Estimates from a network trained on simulations for possibly hypothetical materials:

| formula | symmetry | case | theory | remark | result |
|---|---|---|---|---|---|
| ScGaO2 | C2/m | - | ML-DFT-r2SCAN | - | electronic DOS g(E_F) 0.0413 per eV per atom |
| CaTiF6 | R-3 | - | ML-DFT-r2SCAN | - | predicted V(∂E_g^dir/∂V) -0.71 eV |
| Sr2SF2 | I4/mmm | vacancy on the fluorine sublattice | ML-DD-RSH-CAM | further charges may be stable | acceptor level (0/1-) below E_c 0.67 eV |
| YAl2GaCu2Te4Se3 | P1 | - | ML-r²SCAN+rVV10 | - | highest longitudinal-optic mode frequency at the Brillouin zone centre 363 cm^-1 |
| Mg4Pd3As | R-3m | - | ML-DFT-r2SCAN | - | elastic constant C12 78 GPa |
| SrFeAl2Si2N6 | P1 | - | ML-DFT-r2SCAN | - | elastic constant C33 288 GPa |
| KSiH5 | Ima2 | - | ML-DFT-r2SCAN | - | energy separation ΔE to the next valence band 1.203 eV |
| LaAsO4 | P21/c | - | ML-DFT-r2SCAN | - | electron polaron binding energy 145 meV |
| MnCo4Ga3 | P4/mmm | - | ML-DFT-r2SCAN | - | width of the hyperbolic region 0.000 eV |
| Co2RhIr2 | P-3m1 | - | ML-DFT-r2SCAN | - | interband contribution to ε_2 at 1.5 eV 47.2 |
| CuNiF5 | Immm | - | ML-r²SCAN+U | - | energy offset of the next same-spin conduction band 0.08 eV |
| Cs4IrO6 | R-3c | - | ML-DFT-r2SCAN | - | predicted E_g (direct) 0.21 eV |